Estimated by a model fitted to DFT

indium gallium zinc oxide (InGaZnO₄) (space group P2/m), Ta-on-Ga substitution neighboring a Sn-on-Ga substitution, chemically ordered alloy / surrogate HSE06 / E_b ((Sn_Ga–Ta_Ga)• from Sn_Ga• + Ta_Ga•• + 2 e⁻, positive if bound): -0.5 eV
bixbyite indium sesquioxide (space group Ia-3), N interstitial neighboring the Be interstitial / ML-estimated HSE06 / E_b ((Beᵢ–Nᵢ)• from Beᵢ•• + Nᵢ′, positive if bound): 2.02 eV
zinc-blende ZnSe, Ca-on-Zn substitution neighboring a C-on-Se substitution / ML-HSE06 / E_b ((C_Se–Ca_Zn)× from C_Se× + Ca_Zn×, positive if bound): 0.55 eV
ZB gallium monoarsenide, vanadium interstitial neighboring a Sc-on-Ga substitution / surrogate HSE06 / E_b (neutral pair from neutral constituents, positive if bound): 0.27 eV
2H-MoS2 (space group P63/mmc), Lu on Mo's site next to Ti on Mo's site / ML-HSE06 / E_b ((Lu_Mo–Ti_Mo)′′ from Lu_Mo′ + Ti_Mo′, positive if bound): -0.3 eV
diamond cubic Si (space group Fd-3m), Pd on Si's site next to Sb on Si's site / surrogate HSE06 / E_b (neutral pair from neutral constituents, positive if bound): 0.85 eV
alpha-quartz silicon(IV) oxide (space group P3₂21), vanadium interstitial neighboring a Li-on-Si substitution / ML-predicted HSE06 / E_b ((Li_Si–vanadiumᵢ)•• from Li_Si× + vanadiumᵢ••, positive if bound): 3.42 eV
sphalerite zinc telluride, Cr interstitial neighboring a F-on-Te substitution / ML-predicted HSE06 / E_b ((F_Te–Crᵢ)′ from F_Te′ + Crᵢ×, positive if bound): 0.68 eV
zinc-blende SiGe, Se-on-Si substitution neighboring a C-on-Ge substitution, chemically ordered alloy / ML-HSE06 / E_b ((C_Ge–Se_Si)× from C_Ge× + Se_Si×, positive if bound): 0.66 eV
4H-carborundum, vanadium-on-Si substitution neighboring an Al-on-C substitution / ML-predicted HSE06 / E_b ((Al_C–vanadium_Si)••• from Al_C•• + vanadium_Si•, positive if bound): 0.45 eV
wurtzite gallium mononitride (space group P6₃mc), Ga vacancy neighboring a Ga vacancy / ML-predicted HSE06 / E_b (neutral pair from neutral constituents, positive if bound): 1.22 eV
monoclinic zirconium oxide (space group P2₁/c), O interstitial neighboring a Ca-on-Zr substitution / surrogate HSE06 / E_b ((Ca_Zr–Oᵢ)× from Ca_Zr× + Oᵢ×, positive if bound): 1.4 eV
hafnium zirconate (HfZrO₄) (space group Pc), Na interstitial neighboring an I-on-O substitution, chemically ordered alloy / ML-estimated HSE06 / E_b ((I_O–Naᵢ)× from I_O′ + Naᵢ•, positive if bound): 0.51 eV
wurtzite ZnO (space group P63mc), K on Zn's site next to interstitial Zn / surrogate HSE06 / E_b ((K_Zn–Znᵢ)• from K_Zn′ + Znᵢ••, positive if bound): 1.73 eV
diamond (carbon), Na interstitial neighboring O on a lattice site / ML-HSE06 / E_b ((O_C–Naᵢ)• from O_C× + Naᵢ•, positive if bound): 1.48 eV
beta-trisilicon tetranitride, Fe interstitial neighboring a Sn-on-Si substitution / surrogate HSE06 / E_b ((Sn_Si–Feᵢ)•• from Sn_Si× + Feᵢ••, positive if bound): 0.24 eV